Predictions of a model fitted to DFT for real and hypothetical materials:

Task: estimate the ML-HSE06 result for In7HfO12 (P21/m).
Answer: estimated band gap 0.00 eV